Surrogate-model predictions

{"formula": "theta-alumina", "case": "N_{O}-C_{O} complex", "xc": "estimated DFT-HSE06", "remark": "shallow levels aren't counted", "transition level above valence band (0/-1) [eV]": 3.56}
{"formula": "silicon", "case": "Na_{i}-Cl_{i} complex", "xc": "ML-predicted DFT-HSE06", "remark": "shallow levels aren't counted", "transition level above valence band (+1/0) [eV]": 0.86}